At the ML-r²SCAN level, NbNi3P2 (P-43m) shows a plasma energy of 2.44 eV.
According to ML-r²SCAN, FeCo2Os (Cmcm, No. 63) has a plasma energy of 3.48 eV.
According to ML-r²SCAN, Ca2IrSn2 (C2/m, No. 12) has a plasma energy of 3.13 eV.
According to ML-r²SCAN, Mg2Au3Ge (P4/nmm, No. 129) has a plasma energy of 6.35 eV.
At the ML-r²SCAN level, Sr12Mg21In7Ga16 (Imm2, No. 44) shows an unscreened plasma frequency ωp from the r²SCAN functional of 2.56 eV.
At the ML-r²SCAN level, Co3Si6SnGe2 (P21/c) shows a plasma energy of 3.46 eV.
According to ML-r²SCAN, Ta3WS4 (P-6m2) has an unscreened plasma frequency ωp from the r²SCAN functional of 3.52 eV.
At the ML-r²SCAN level, Cu6ZnAs2 (C2/m, No. 12) shows a plasma energy of 4.76 eV.
At the ML-r²SCAN level, ZrRhAu (Imma, No. 74) shows a plasma energy of 3.86 eV.
According to ML-r²SCAN, Ca12Hf2Mg3Ru3W14 (P3, No. 143) has a plasma energy of 2.06 eV.
At the ML-r²SCAN level, Ba2Pd4MgTe3 (Fm-3m) shows a plasma energy of 2.40 eV.
At the ML-r²SCAN level, TlNi6O8(NO3) (Fmm2) shows a plasma energy of 1.11 eV.